Task: estimate the ML-r2SCAN+rVV10 result for the erbium(10-11) (P6₃/mmc)/barium stannate (100) (Pm-3m) interface (remark: this method failed a lab check).
Answer: work of separation 4.6 J/m²

Q: What does ML-r2SCAN+rVV10 give for the ruthenium aluminide (110) (Pm-3m)/germanium(100) (Fd-3m) interface, lattice match 4 (remark: this method failed a lab check)?
A: The work of separation is 2.9 J/m².